Calculated results with some random noise added

approximate HSE06 predicts that a defect pair of nitrogen replacing oxygen and magnesium replacing hafnium in HfO2 (Pca21) (remark: the host may rearrange around Mg_Hf–N_O(0)) has a pair binding energy for Mg_Hf (q = -2) + N_O (q = +2) ⇌ (Mg_Hf–N_O) (q = 0) (> 0 is attractive) of 1.66 eV.
approximate HSE06 gives a defect pair of a silicon vacancy defect and boron replacing carbon in 4H-SiC (P63mc) (remark: B_C–v_Si can rearrange into a lower defect; v_Si can rearrange into a lower defect) a pair binding energy for B_C (q = +1) + Vac_Si (q = 0) + 2 h⁺ ⇌ (B_C–Vac_Si) (q = +3) (> 0 is attractive) of 2.32 eV.